| crystal | space group | system | method | remark | result |
|---|---|---|---|---|---|
| Pt2NiSi4 | P-62m, hexagonal | - | ML-r2SCAN | - | shear modulus μ 65 GPa |
| In9Ni2Ca | P6/mmm, hexagonal | - | ML-r2SCAN | - | predicted E_gap 0.00 eV |
| CuBSeO | Cc, monoclinic | Cu vacancy defect (VCu) | ML-HSE06 | further charges may be stable | (0/−) thermodynamic transition level above the valence band edge 0.10 eV |
| VK2F5 | C2/c, monoclinic | - | ML-r2SCAN+U | - | CBM effective mass 48 m0 |
| C2H16Se4O18P2U2 | P-1, triclinic | - | ML-r2SCAN+rVV10 | - | predicted E_gap 2.15 eV |
| Sc8Bi7Sb5As6 | P-3 | neutral As vacancy, As-rich | ML-r2SCAN+rVV10 | - | E_f 2.24 eV |
| PtTe contact to ML PtSe2 | - | - | ML-r2SCAN+rVV10 | - | ideal work of separation (unrelaxed) 0.35 J m-2 |
| Tl2Mg(H2P2O7)2·2H2O | P-1, triclinic | - | ML-r2SCAN+U+rVV10 | - | CBM effective mass 1.29 m0 |